# Neural-network predictions for materials that may not exist

ML-r²SCAN gives La2MgZr6AlIn2 (Fm-3m) (remark: without LO-TO splitting) a top zone-centre optical mode of 263 cm⁻¹.

ML-r²SCAN predicts that MnRhGa (P63/mmc) (remark: without LO-TO splitting) has a top zone-centre optical mode of 253 cm⁻¹.

ML-r²SCAN gives La2TeO6 (P2/c) (remark: without LO-TO splitting) a top zone-centre optical mode of 728 cm⁻¹.

ML-r2SCAN+rVV10 predicts that CdGaAlSiAs4 (P-421m) (remark: without LO-TO splitting) has a top zone-centre optical mode of 409 cm⁻¹.

ML-r2SCAN+U predicts that InGeO3 (Pnma) (remark: without LO-TO splitting) has a top zone-centre optical mode of 736 cm⁻¹.

ML-r2SCANh gives Ca2Hg6ZrTi7O24 (R3) (remark: without LO-TO splitting) a top zone-centre optical mode of 795 cm⁻¹.

ML-HSE06+D3 gives TeS2 (P-3m1) (remark: without LO-TO splitting) a top zone-centre optical mode of 317 cm⁻¹.

ML-r²SCAN gives Ca3V4O13 (Pnnm) (remark: without LO-TO splitting) a top zone-centre optical mode of 997 cm⁻¹.

ML-r2SCAN+U predicts that MnCr(PO4)2 (P21/m) (remark: without LO-TO splitting) has a top zone-centre optical mode of 1211 cm⁻¹.

ML-r²SCAN predicts that Li3AlF6 (Pna21) (remark: without LO-TO splitting) has a top zone-centre optical mode of 685 cm⁻¹.

ML-r²SCAN gives Sn8IrW7O32 (P1) (remark: without LO-TO splitting) a top zone-centre optical mode of 923 cm⁻¹.

ML-r2SCAN+U predicts that Al4AsO7 (Cmcm) (remark: without LO-TO splitting) has a top zone-centre optical mode of 966 cm⁻¹.

ML-HSE gives Mg6CoO7 (R-3) (remark: without LO-TO splitting) a top zone-centre optical mode of 603 cm⁻¹.

ML-r²SCAN predicts that CaSn(CO3)2 (P-1) (remark: without LO-TO splitting) has a top zone-centre optical mode of 1519 cm⁻¹.

ML-r²SCAN predicts that Ta6Rh5Ir (Immm) (remark: without LO-TO splitting) has a top zone-centre optical mode of 237 cm⁻¹.

ML-r²SCAN predicts that PtAl2 (Cmmm) (remark: without LO-TO splitting) has a top zone-centre optical mode of 359 cm⁻¹.

ML-r²SCAN predicts that CsK2BS3 (Pmmn) (remark: without LO-TO splitting) has a top zone-centre optical mode of 848 cm⁻¹.

ML-r2SCAN+rVV10 predicts that Cs6K3GaAs4 (P63/mmc) (remark: without LO-TO splitting) has a top zone-centre optical mode of 228 cm⁻¹.

ML-r²SCAN gives Na8SnP4 (Fd-3m) (remark: without LO-TO splitting) a top zone-centre optical mode of 302 cm⁻¹.

ML-r2SCANh gives AgP2 (C2/c) (remark: without LO-TO splitting) a top zone-centre optical mode of 489 cm⁻¹.

ML-HSEsol gives NaZnBS3 (Pnma) (remark: without LO-TO splitting) a top zone-centre optical mode of 933 cm⁻¹.

ML-r2SCAN+rVV10 gives KPrTe2 (Fd-3m) (remark: without LO-TO splitting) a top zone-centre optical mode of 147 cm⁻¹.

ML-r²SCAN predicts that HfTiCuO5 (C2/c) (remark: without LO-TO splitting) has a top zone-centre optical mode of 807 cm⁻¹.

ML-r²SCAN gives Mg3BO4F (I4/mcm) (remark: without LO-TO splitting) a top zone-centre optical mode of 1231 cm⁻¹.

ML-r2SCAN+rVV10 predicts that Cs2Be3Se4 (Ibam) (remark: without LO-TO splitting) has a top zone-centre optical mode of 568 cm⁻¹.

ML-r2SCANh gives NiZnWO4F2 (P2/c) (remark: without LO-TO splitting) a top zone-centre optical mode of 922 cm⁻¹.

ML-r2SCAN+rVV10 predicts that Tl4TeSe5 (P-1) (remark: without LO-TO splitting) has a top zone-centre optical mode of 202 cm⁻¹.

ML-HSEsol predicts that Al4CTe4 (I-4) (remark: without LO-TO splitting) has a top zone-centre optical mode of 640 cm⁻¹.

ML-r²SCAN gives K2PaF7 (C2/c) (remark: without LO-TO splitting) a top zone-centre optical mode of 538 cm⁻¹.

ML-r2SCAN+rVV10 gives BaHI (P4/nmm) (remark: without LO-TO splitting) a top zone-centre optical mode of 853 cm⁻¹.

ML-r²SCAN gives MoBe12 (I4/mmm) (remark: without LO-TO splitting) a top zone-centre optical mode of 867 cm⁻¹.

ML-r²SCAN predicts that LuYSi2O7 (C2) (remark: without LO-TO splitting) has a top zone-centre optical mode of 1032 cm⁻¹.